Machine-learned estimates follow: all values approximate what the named method would give, and none is a calculation or measurement. Some random noise has been added.

Estimated pair stabilization energy (energy saved by combining two neutral defects into a neutral complex) for an extra Ni atom between lattice sites and an interstitial Cu atom in adjacent positions in the silicon lattice (ML-estimated HSE06): about 0.7 eV.
Note that the ML-estimated r2SCAN+rVV10 work of separation (relaxed, with the impurity staying on whichever surface gives the lower energy) for Mo(110) on bixbyite-type Sc2O3(110) with N impurities at 2.9e14 cm⁻² trapped beneath the film (remark: this method failed a lab check: a work of adhesion's change between two substrates) is 1.4 J/m2.
ML-estimated r2SCAN | Pb(111) in contact with berlinite-type AlPO4(10-12) across an interface containing Cl at a coverage of 1.31 ML (remark: not checked against measurements) | relaxed work of adhesion | 0.0 J/m2
Based on ML-estimated r2SCAN, the segregation energy per dopant atom for a single Sc interstitial at the plane of contact between ScNi2Ga and Si(111) (remark: an idealized interface) is estimated at -2.5 eV.
Next is the defect in Ge made by adding an interstitial C atom to a cluster of two Se substituted next to a vacancy, where ML-estimated HSE06 puts the attachment energy (one extra neutral interstitial joining a neutral cluster, positive if bound) at 1.9 eV.
Note that the ML-estimated r2SCAN work of separation after relaxation for rock salt-type MgO(001) coated with CoAl(110), with Mg at 0.20 monolayer coverage at the boundary (remark: not checked against measurements) is 0.4 J/m².
